These calculated values have been blurred a little, so none is exact

| compound | case | method | remark | result |
|---|---|---|---|---|
| α-quartz SiO2 | N_O-S_O pair | approximate HSE06 | - | binding energy (positive if they attract) (between neutral defects) -0.17 eV |
| polar orthorhombic HfO2 | one Ta atom in place of a host Hf atom as a nearest neighbour of Al on the Hf sublattice | approximate HSE06 | - | +1/0 charge-state transition energy above the VBM 1.22 eV |
| baddeleyite (ZrO2) | Sr replacing a Zr atom beside a Nb atom occupying a Zr site | approximate HSE06 | the host may rearrange around Sr_Zr(0) | binding energy of the neutral pair 2.82 eV |